A fitted model's guesses for possibly hypothetical materials (not simulated directly)

amorphous Zr0.61Si0.21La0.18O1.91 by ML-r2SCAN+rVV10 (remark: a learned potential made the glass) => Young modulus 109 GPa
amorphous SiMgOxNy (Si:Mg = 69:31, O:N = 70:30) by ML-r2SCAN+rVV10 (remark: a learned potential made the glass) => Young modulus 126 GPa
amorphous Nb0.48La0.32Ti0.2O2.08 by ML-r2SCAN+rVV10 (remark: a learned potential made the glass) => Young modulus 83 GPa
amorphous Sr0.46Al0.22In0.17Sn0.15O1.345 by ML-r2SCAN+rVV10 (remark: a learned potential made the glass) => Young modulus 78 GPa
amorphous La69Si31 oxynitride with 24% N by ML-r2SCAN+rVV10 (remark: a learned potential made the glass) => Young modulus 83 GPa
amorphous Si54La17Ba17K12 oxide by ML-r2SCAN+rVV10 (remark: a learned potential made the glass) => Young modulus 56 GPa
amorphous C74Ta20Ge6 oxide by ML-r2SCAN+rVV10 (remark: a learned potential made the glass) => Young modulus 50.5 GPa
amorphous Ti0.65Ta0.2Zn0.15O1.95 by ML-r2SCAN+rVV10 (remark: a learned potential made the glass) => Young modulus 112 GPa
amorphous Ta0.54Y0.46O2.04 by ML-r2SCAN+rVV10 (remark: a learned potential made the glass) => Young modulus 105 GPa
amorphous BGeOxNy (B:Ge = 93:7, O:N = 92:8) by ML-r2SCAN+rVV10 (remark: a learned potential made the glass) => Young modulus 38.3 GPa
amorphous BSiOxNy (B:Si = 60:40, O:N = 87:13) by ML-r2SCAN+rVV10 (remark: a learned potential made the glass) => Young modulus 47.8 GPa
amorphous Si0.15As0.48Sb0.17Se0.2 by ML-r2SCAN+rVV10 (remark: a learned potential made the glass) => Young modulus 27.5 GPa
amorphous Si0.74P0.15Mg0.11O1.965 by ML-r2SCAN+rVV10 (remark: a learned potential made the glass) => Young modulus 65 GPa
amorphous Ga40Ge5Se39Te16 by ML-r2SCAN+rVV10 (remark: a learned potential made the glass) => Young modulus 37.6 GPa
amorphous Si85P15 oxide by ML-r2SCAN+rVV10 (remark: a learned potential made the glass) => Young modulus 63 GPa
amorphous Ca0.73Ta0.15Nb0.12 by ML-DFT-r2SCAN (remark: a learned potential made the glass; the modulus is about 15% above a fully relaxed glass's) => Young modulus 22.0 GPa
amorphous SiAlOxNy (Si:Al = 73:27, O:N = 34:66) by ML-r2SCAN+rVV10 (remark: a learned potential made the glass) => Young modulus 201 GPa
amorphous Ta0.59Sr0.28Bi0.13O1.95 by ML-r2SCAN+rVV10 (remark: a learned potential made the glass) => Young modulus 70 GPa
amorphous Hf78Mg17Al5 oxynitride with 10% N by ML-r2SCAN+rVV10 (remark: a learned potential made the glass) => Young modulus 152 GPa
amorphous Si0.76Hf0.24O2 by ML-r2SCAN+rVV10 (remark: a learned potential made the glass) => Young modulus 70 GPa
amorphous Si47Hf24Ta18Al11 oxide by ML-r2SCAN+rVV10 (remark: a learned potential made the glass) => Young modulus 80 GPa
amorphous Si0.52Ca0.37Mg0.11O1.52 by ML-r2SCAN+rVV10 (remark: a learned potential made the glass) => Young modulus 76 GPa
amorphous Si0.67B0.23Sr0.1O1.785 by ML-r2SCAN+rVV10 (remark: a learned potential made the glass) => Young modulus 52.6 GPa
amorphous Ti0.74Ta0.14B0.08Zr0.04O2.03 by ML-r2SCAN+rVV10 (remark: a learned potential made the glass) => Young modulus 113 GPa
amorphous Mo31Si25N28C16 at 2.659 g/cm³ by ML-r2SCAN+rVV10 (remark: a learned potential made the glass) => Young modulus 226 GPa
amorphous Zn0.55In0.26Sn0.19O1.32 by ML-r2SCAN+rVV10 (remark: a learned potential made the glass) => Young modulus 106 GPa
amorphous Nb0.79Y0.11Ge0.1O2.34 by ML-r2SCAN+rVV10 (remark: a learned potential made the glass) => Young modulus 69 GPa
amorphous Mg0.51Ge0.16Te0.3S0.03 by ML-r2SCAN+rVV10 (remark: a learned potential made the glass) => Young modulus 45.1 GPa
amorphous Co0.56Si0.12B0.32 by ML-DFT-r2SCAN (remark: a learned potential made the glass; the modulus is about 15% above a fully relaxed glass's) => Young modulus 214 GPa
amorphous Ge0.2As0.15Te0.11Se0.54 by ML-r2SCAN+rVV10 (remark: a learned potential made the glass) => Young modulus 15.8 GPa
amorphous Fe80Ti13Co7 by ML-DFT-r2SCAN (remark: a learned potential made the glass; the modulus is about 15% above a fully relaxed glass's) => Young modulus 140 GPa
amorphous In52Ta33Al15 oxide by ML-r2SCAN+rVV10 (remark: a learned potential made the glass) => Young modulus 107 GPa